# Output of a DFT surrogate for possibly hypothetical materials

## Sb (0001) on a SrMoO4 (112) substrate
ML-r2SCAN+rVV10 with HSE06 band edges results
Schottky barrier height for electrons: 1.27 eV

## rhombohedral Zn4SeS3 (R3m, no. 160), substitutional Al impurity at the Zn site
ML-r2SCAN with HSE06 band edges results
remark: further charges may be stable
E(+/0) - E_VBM: 2.71 eV

## Cr2CoPt9 (P4/mmm)
ML-DFT-r2SCAN results
heat of formation: -0.26 eV atom⁻¹

## orthorhombic Si5Sb2Pb2S12 (Ama2, no. 40), (100) face
ML-DFT-r2SCAN results
valence band maximum below the vacuum level: 5.99 eV

## hexagonal Ba13Al3Se16S3 (P-6m2, no. 187)
ML-r2SCAN+rVV10 results
estimated VBM–CBM gap: 0.00 eV

## 1L InSe/Fe (110)
ML-r2SCAN+rVV10 with HSE06 band edges results
remark: this method failed a lab check
Schottky barrier height for electrons: 0.65 eV

## tetragonal Sc7TaSn8Ge16 (I4_1/amd, no. 141), (001) face
ML-DFT-r2SCAN results
work function Φ: 4.54 eV

## amorphous GeTeSe (atomic ratio Ge:Te:Se = 53:28:19)
ML-r2SCAN+rVV10 results
remark: a learned potential made the glass
density (d): 5.25 g/cm³

## Au3Pt in contact with HfSiO4, interfacial oxygen 2 nm⁻²
ML-DFT-r2SCAN results
remark: a learned potential made the glass; this method failed a lab check
effective work function: 5.98 eV

## rhombohedral TiZr3S8 (R-3m, no. 166)
ML-DFT-HSE06 results
estimated VBM–CBM gap: 1.25 eV

## hexagonal Ta2MoFe6 (P6_3mc, no. 186)
ML-r2SCAN+rVV10 results
estimated VBM–CBM gap: 0.00 eV

## trigonal Ra3Al3Ge2SbO14 (P321, no. 150)
ML-DFT-r2SCAN results
ion-clamped dielectric constant: 3.18

## Sc in contact with Al2O3
ML-DFT-r2SCAN results
remark: a learned potential made the glass
unrelaxed Wad: 4.60 J/m^2

## hexagonal GaS (0001)/rhombohedral AgInO2 (01-12) heterojunction, fit 2
ML-r2SCAN+rVV10 with HSE06 band edges results
Ev(GaS) - Ev(AgInO2): -0.12 eV

## Mn3As2Te (C2/c)
ML-r2SCAN+rVV10 results
G-modulus: 31.0 GPa

## triclinic Ca2In5SbC3N4 (P1, no. 1)
ML-DFT-r2SCAN results
electron effective mass m*: 0.209 m_0